Surrogate-model predictions

Formula	Symmetry	System	Method	Remark	Result
AlN	-	H_i–Sn_Al	estimated HSE06	shallow levels aren't counted	(0/2-) charge transition level above the VBM 5.11 eV
alpha-quartz SiO2	P3221, no. 154	N_i–B_Si	ML-estimated HSE06	shallow levels aren't counted	(-/2-) charge transition level above the VBM 5.56 eV
monoclinic ZrO2	P21/c	Cl on O's site next to Nb on Zr's site	surrogate HSE06	shallow levels aren't counted	(2+/+) charge transition level above the VBM 3.41 eV
bromellite (BeO)	-	H_i–Ti_Be	surrogate HSE06	shallow levels aren't counted	(0/-) charge transition level above the VBM 6.94 eV
ferroelectric orthorhombic HfO2	-	Mg_Hf–Fe_Hf	ML-HSE06	shallow levels aren't counted	(+/0) charge transition level above the VBM 0.76 eV
monoclinic InGaZnO4	P2/m, no. 10	vanadium in an interstitial position paired with lutetium on the indium site, chemically ordered alloy	surrogate HSE06	shallow levels aren't counted	(2+/+) charge transition level above the VBM 2.46 eV
bixbyite In2O3	-	vanadium in an interstitial position paired with silicon on the indium site	ML-HSE06	shallow levels aren't counted	(3+/2+) charge transition level above the VBM 1.96 eV
ZnSe	-	Y_Zn–Cl_Se	ML-HSE06	shallow levels aren't counted	(2+/0) charge transition level above the VBM 2.19 eV
rutile SnO2	P42/mnm, no. 136	N_O–Ca_Sn	ML-estimated HSE06	shallow levels aren't counted	(+/2-) charge transition level above the VBM 1.97 eV
monoclinic HfZrO4	Pc, no. 7	Na_i–Y_Hf, chemically ordered alloy	ML-predicted HSE06	shallow levels aren't counted	(+/0) charge transition level above the VBM 0.48 eV
Si	-	Cr_i–P_Si	ML-estimated HSE06	shallow levels aren't counted	(2+/+) charge transition level above the VBM 0.57 eV
hexagonal La2O3	P-3m1, no. 164	Hf_La–C_La	ML-predicted HSE06	shallow levels aren't counted	(3+/2+) charge transition level above the VBM 0.49 eV